HfSiS/monolayer WSe2 by ML-r2SCAN+rVV10 -> unrelaxed W_sep 0.3 J/m²
Ag(110)/monolayer BiOI by ML-r2SCAN+rVV10 -> unrelaxed W_sep 0.5 J/m²